Crystal  Symmetry  Case  Theory  Result
hexagonal Nb₄HP₃  P6₃/mmc  -  ML-DFT-r2SCAN  reflectance (dip in reflectance) 48 %
triclinic HfTiGa₂N₁₂  P1̄  -  ML-r²SCAN+rVV10  transverse sound speed 2.7 km/s
ZrPd2Hf2  I4/mmm  -  ML-DFT-r2SCAN  elastic constant (C44) 56 GPa
tetragonal La₂Rh₅ZnB₂  P4/mbm  -  ML-DFT-r2SCAN  plasmonic quality −ε1/ε2 at 633 nm 0.0
rhombohedral Sr₃HfPd₈  R3m  -  ML-DFT-r2SCAN  resistivity times mean free path 23 ×10⁻¹⁶ Ω m²
CuPd(110) on top of TaN-ended Ta₂N(112̄1)  -  -  ML-r²SCAN+rVV10  spacing 2.1 Å
monoclinic Y₂Ni₂Ga₃  C2/m  -  ML-DFT-r2SCAN  reflectance (550 nm) 51 %
triclinic Mg₁₁V₆O₂₆  P1̄  -  ML-r²SCAN+U  distance to the next conduction band of its spin 0.0 eV
Al0.8125Ga0.1875As0.4375P0.5625/AlAs on InP(001)  -  -  ML-HSE06 with spin–orbit coupling  predicted second layer's gap 1.7 eV
tetragonal HfWGeC  I4/mmm  -  ML-DFT-r2SCAN  reflectance (550 nm) 52 %
(213̄4) rhombohedral calcium orthotellurate surface  R3̄  -  ML-DFT-r2SCAN  filled surface states above valence top 1.2 eV
rhombohedral ZrGe(BS₃)₂  R3̄  -  ML-DFT-r2SCAN  minimum lattice thermal conductivity 0.79 W/(m K)
tetragonal MnCdSn₂P₄  I4̄  -  ML-r²SCAN+rVV10 shifted to the HSE06 gap  refractive index at 589 nm 4.0
rhombohedral AlBi₂ScO₆  R3  -  ML-DFT-r2SCAN  predicted least direct gap 3.5 eV
C3CoO6  Cmc21  -  ML-r²SCAN+U shifted to the HSE06 gap  efficiency of an ideal solar cell 0.5 μm thick by direct absorption 0 %
Ba3Zn2Te3Se8  P21/c  -  ML-r²SCAN+rVV10 and r²SCAN  hole Frohlich coupling 2.1
Be3InPS3  R3m  -  ML-r²SCAN+rVV10 shifted to the HSE06 gap  efficiency of an ideal solar cell 0.5 μm thick by direct absorption 2 %
tetragonal ZrRu₂Si₂  I4/mmm  -  ML-DFT-r2SCAN  reflectance (633 nm) 47 %
tetragonal ScRhPdMg₂  P4/nmm  -  ML-DFT-r2SCAN  unscreened plasma energy of free electrons 4.6 eV
monoclinic Mg₇Co₂O₆  Cc  -  ML-r²SCAN+U  mean sound speed 5.2 km/s
orthorhombic GdScO₄  Cmmm  at 300 K  ML-DFT-r2SCAN  frequency below which heat is carried (90%) 226 cm-1
monoclinic Cs₂BaLaTaO₆  P2₁/m  -  ML-DFT-r2SCAN  strongest infrared line's intensity 1852 km/mol
triclinic RaZr(BrO₃)₆  P1̄  -  ML-r²SCAN shifted to the HSE06 gap  birefringence at 589 nm 0.09
monoclinic Pu₅Te₄Se₆O₃₀  P2₁/c  -  ML-DFT-r2SCAN  Debye temperature 269 K